Neural-network predictions for real and hypothetical materials (not simulated directly).

Crystal & Space group & Functional & Predicted band-gap deformation potential dE_g/d ln V [eV] \\
\hline
Y$_2$Te$_3$ (yttrium(III) telluride) & P-31c, No. 163 & ML-r2SCAN+rVV10 & 3.9 \\
RbC$_2$O$_2$ & C2/m, No. 12 & ML-r2SCAN & 0.9 \\
PbTe$_2$O$_4$ & R3m, No. 160 & ML-r2SCAN & 1.6 \\
Rb2BiSbO4 & Pbcm & ML-r2SCAN+rVV10 & 1.0 \\